BaSeO4 (P21/c) by ML-r²SCAN → Debye sound velocity v_D 2.5 km s⁻¹